Surrogate-model predictions

NbIr₃(111) (Pm3̄m)/yttrium dihydride (111) (Fm3̄m) stack | ML-r²SCAN+rVV10 | work per unit area to separate the interface into two free surfaces: 3 J/m^2
cerium(111) on a Ta-ended Ta₂AlC(0001) substrate | ML-r²SCAN+rVV10 (remark: this method has passed no lab check, and failed one on pairs that react) | reversible work per unit area to separate the interface into two free surfaces: 3.6 J/m^2
lanthanum oxyorthosilicate (100) (P2₁/c)/strontium pyroniobate (010) (Cmc2₁) stack | ML-r²SCAN+rVV10 | work per unit area to separate the interface into two free surfaces: 0.9 J/m^2
F-43m CdSe(100) on Pm-3m Na3OCl(100) | ML-r²SCAN+rVV10 | work per unit area to separate the interface into two free surfaces: 1.1 J/m^2
Y₄C₅(110) (Pbam)/Cs₂PtC₂(112̄0) (P3̄m1) stack | ML-r²SCAN+rVV10 (remark: this method failed a lab check: work of separation) | work per unit area to separate the interface into two free surfaces: 0.9 J/m^2
barium zinc fluoride (010) (Cmc2₁)/gallium oxide (100) (C2/m) stack | ML-r²SCAN+rVV10 | work per unit area to separate the interface into two free surfaces: 0.7 J/m^2
MgB₉N(0001) (R3̄m)/gadolinium orthogallate (110) (Pnma) stack | ML-r²SCAN+rVV10 | work per unit area to separate the interface into two free surfaces: 2.1 J/m^2
lanthanum(001) on a sodium tantalate (001) substrate | ML-r²SCAN+rVV10 (remark: this method failed a lab check: a work of adhesion's change between two substrates) | reversible work per unit area to separate the interface into two free surfaces: 1.4 J/m^2
Pnma YF3(010) on P42/m PdS(100) | ML-r²SCAN+rVV10 | work per unit area to separate the interface into two free surfaces: 0.3 J/m^2
Pm-3m FeRh(110) on R-3m RbHoSe2(0001) | ML-r²SCAN+rVV10 (remark: this method failed a lab check: work of separation) | work per unit area to separate the interface into two free surfaces: 0.4 J/m^2
osmium(0001) (P6₃/mmc)/thallium antimony telluride (101̄4) (R3̄m) stack | ML-r²SCAN+rVV10 (remark: this method failed a lab check: work of separation) | work per unit area to separate the interface into two free surfaces: 2.2 J/m^2
CsAgO(110) (I4/m)/lead selenide (100) (Fm3̄m) stack | ML-r²SCAN+rVV10 | work per unit area to separate the interface into two free surfaces: 0.4 J/m^2